Fe3 Ga1 O4 (P4/mmm); ML-DFT-r2SCAN; spin polarisation at Fermi level -42 %
Ni3HfGa6 (R-3m); ML-DFT-r2SCAN; hydrostatic bulk modulus 136 GPa
Ba4 Br1 O10 Sb1 Sc1 V2 (I4₁md); ML-DFT-r2SCAN; Young's modulus 151 GPa
Mg4 N12 P6 Se1 (I4̄3m); ML-DFT-HSE06; reflectance below the gap 0.10